# Machine-learning estimates for possibly hypothetical materials (not simulated directly)

When a S-on-Se antisite defect (S_Se) in SSe2Zn3 (#9) is calculated with ML-HSE06 (remark: further charges may be stable), the acceptor level (0/-) above Ev is 2.78 eV. When a (101) slab of Ag2Ga4Na (#62) is calculated with ML-r2SCAN, the work function φ is 3.66 eV. We ran ML-r2SCAN+U on Ca2CoMoO6 (P2/c) and found that its effective mass (holes) is 6.7 m0. We ran ML-r2SCAN+rVV10 on the I4/mmm Sr2TiO4 (001)/I4/mmm Na4OI2 (001) interface (remark: this method failed a lab check) and found that its work per unit area to separate the interface into two free surfaces is 0.34 J m⁻². We ran ML-RPBE on the (101) surface of La3SbS6 (P21) and found that its RPBE ΔE_ads(*H) is 0.26 eV. We ran ML-r2SCAN on In4TiN5 (C2/m) and found that its shear modulus is 100 GPa. We ran ML-r2SCAN+rVV10 with HSE06 band edges on N on the Se site (N_Se) in InSe (#160) (growth conditions giving the lowest defect formation energy) (remark: further charges may be stable) and found that its defect formation enthalpy with the Fermi energy at midgap is 2.34 eV. When a (0001) slab of O2Pt (#164) is calculated with ML-r2SCAN+rVV10, the E_vac − E_VBM is 7.40 eV. When the interface between Ag (111) and Y2O3 (110) is calculated with ML-r2SCAN+rVV10 (remark: this method failed a lab check), the reversible work per unit area to separate the interface into two free surfaces is 0.88 J m⁻². When Cd28Li3Se32Ta (#111) is calculated with ML-r2SCAN, the ΔEf is -0.78 eV atom⁻¹. When a (211) slab of CrFe8 (#139) is calculated with ML-r2SCAN, the surface energy σ is 2.60 J m⁻². We ran ML-r2SCAN on Rh on GaAs(110) and found that its interfacial energy σ is -0.07 J m⁻². When a neutral missing Ce atom (v_Ce) in CePtSi (#62) (Ce-rich conditions) is calculated with ML-r2SCAN, the formation enthalpy is 3.67 eV. We ran ML-HSE06 on GaOY (#129) and found that its predicted Eg is 0.00 eV. We ran ML-r2SCAN on amorphous Si57Al30Sc13 oxide (remark: a learned potential made the glass) and found that its static dielectric constant is 6.08. We ran ML-r2SCAN on Sc6NS5 (C2/m) and found that its bulk modulus B is 112 GPa. We ran ML-r2SCAN+D3 on Sb0.34Se0.24S0.42 glass (remark: a learned potential made the glass) and found that its predicted band gap excluding tail states is 1.31 eV. When Ga3In2La3O12 (#230) is calculated with ML-r2SCAN, the conduction-band effective mass is 0.36 m0. We ran ML-r2SCAN on a (0001) slab of Mo4S7Se (#186) and found that its E_vac − E_VBM is 5.66 eV. We ran ML-r2SCAN on AlN5Ni2TiZr (#8) and found that its shear modulus is 90 GPa. When crystalline Pt3Ni in contact with a-HfSiO4 is calculated with ML-r2SCAN (remark: a learned potential made the glass; this method failed a lab check), the effective work function is 5.51 eV. We ran ML-r2SCAN+rVV10 on F-43m LuNiSb(110) on F-43m BN(110) (remark: this method failed a lab check) and found that its work per unit area to separate the interface into two free surfaces is 1.20 J m⁻². When a (100) slab of IrNbRuZn (#216) is calculated with an ML model of the study of adsorption in HSE06 (starting from r2SCAN's structures), the DFT-HSE06 adsorption energy of atomic sulfur is -2.77 eV. When Ca3O15Ru2Se4 (#61) is calculated with ML-HSE06, the predicted Eg is 2.36 eV.